formula & space group & method & remark & result \\
\hline
orthorhombic Sr2ZnO3 & Pnma, no. 62 & ML-r2SCAN+rVV10 & - & mean lattice thermal conductivity with one isotope of each element at 300 K by the Boltzmann equation in r2SCAN 4.4 W/(m K) \\
SrAl2SiO4(OH)4 & I41/a & ML-r2SCAN & without LO-TO splitting & top optical phonon 3742 cm-1 \\